Predictions of a model fitted to DFT:

## HfNi7 (Fm-3m)
ML-DFT-r2SCAN results
shear modulus: 84 GPa

## Na4Ce2VO2F9 (P-1)
ML-r2SCAN+U results
shear modulus: 29 GPa